Learned estimates of DFT results for known or invented materials (not simulated directly)

ML-r²SCAN+rVV10 run on single-layer MoSe₂/RuAl(110) interface finished: unrelaxed work of separation = 1.36 J/m²
ML-r²SCAN+rVV10 run on single-layer PdSe₂/IrTe₂ interface finished: unrelaxed work of separation = 0.33 J/m²
ML-r²SCAN+rVV10 run on single-layer SnO/Pd(100) interface finished: unrelaxed work of separation = 2.52 J/m²
ML-r²SCAN+rVV10 run on single-layer HfSe₂/HfTe₂ interface finished: unrelaxed work of separation = 0.23 J/m²